ML estimates for real and hypothetical materials:

- amorphous Co77Si23 oxide: ML-r2SCAN+rVV10 (remark: a learned potential made the glass) per-atom formation energy -2.0 eV atom⁻¹
- PtSb(10-10) (P6<sub>3</sub>/mmc) covered by TmOI(001) (P4/nmm): ML-r2SCAN+rVV10 (remark: this method failed a lab check) work of separation per unit area 0.3 J m-2
- melt-quenched amorphous Mg<sub>43</sub>Sr<sub>10.1</sub>O<sub>34.7</sub>N<sub>12.2</sub>: an ML model of a learned potential density (d) 3.3 g cm⁻³
- CdS(10-10) with a V<sub>2</sub>C overlayer: ML-r2SCAN interfacial energy γ 0.9 J m-2
- 4H-SiC(000-1) with a Pd<sub>2</sub>Ge overlayer: ML-r2SCAN interfacial energy γ 1.5 J m-2
- Ni3TiO5 [P21/m], (102) surface: ML-r2SCAN surface energy 1.2 J m-2
- Nb<sub>2</sub>Ti<sub>2</sub>C<sub>3</sub>(201) surface [C2/m, No. 12]: ML-r2SCAN E<sub>vac</sub> − E<sub>F</sub> 3.5 eV
- Rh<sub>3</sub>MoV<sub>2</sub> [P4/mmm, No. 123]: ML-r2SCAN incompressibility 257 GPa
- Mo<sub>2</sub>N(001) (I4<sub>1</sub>/amd) deposited on InSb(100) (F-43m): ML-r2SCAN+rVV10 with HSE06 band edges (remark: this method failed a lab check) n-type SBH -0.1 eV
- InAu<sub>3</sub>Pd<sub>4</sub> [P4/mmm, No. 123]: ML-r2SCAN modulus of elasticity in shear 40 GPa
- Ga<sub>2</sub>Zn<sub>6</sub>Te [P-3m1, No. 164]: ML-r2SCAN+rVV10 modulus of elasticity in shear 16 GPa
- 6H-SiC(000-1) with a Ca<sub>5</sub>Au<sub>2</sub> overlayer: ML-r2SCAN with HSE06 band edges (remark: this method failed a lab check) n-type SBH 1.9 eV
- Sr<sub>6</sub>FeC<sub>2</sub>N<sub>7</sub>(010) surface [P2<sub>1</sub>2<sub>1</sub>2, No. 18], from the bulk band edges: ML-r2SCAN ionisation energy 2.5 eV
- GaCd<sub>2</sub>NaO<sub>4</sub> [I-42m, No. 121]: ML-HSE06 + SOC effective mass of electrons 0.26 mₑ
- Pd<sub>2</sub>Ga<sub>3</sub>CdSc<sub>6</sub>O<sub>18</sub> [Aea2, No. 41]: ML-r2SCAN predicted E<sub>gap</sub> 0.2 eV
- Ca<sub>2</sub>Fe<sub>2</sub>Co<sub>3</sub>Si<sub>2</sub>Ir<sub>5</sub> [P3m1, No. 156]: ML-r2SCAN predicted E<sub>gap</sub> 0.0 eV